Output of a DFT surrogate for real and hypothetical materials

* strontium platinum arsenide (Sr2Pt2As) in C2/m: ML-r2SCAN+rVV10 Im ε_inter at ħω = 1.5 eV 13.6
* Ca4Rh3 intermetallic in I-43d: ML-r2SCAN volume per atom 23.1 Å3/atom